Estimates for ideal, clean interfaces

ML-r2SCAN+rVV10 run on hexagonal Ti (10-10) on a hexagonal Pt2Ge (10-11) substrate finished: work of separation = 5 J/m²
ML-r2SCAN+rVV10 run on Nb (110)/Zr-terminated ZrB2 (0001) (aluminium diboride type) (remark: this method has passed no lab check, and failed one on pairs that react) finished: work of separation = 4.3 J/m²